Machine-learning estimates, not calculations

ML-predicted HSE06 run on α-Al2O3, F on O's site next to interstitial C (remark: shallow levels aren't counted) finished: transition level above valence band (+5/+3) = 1.62 eV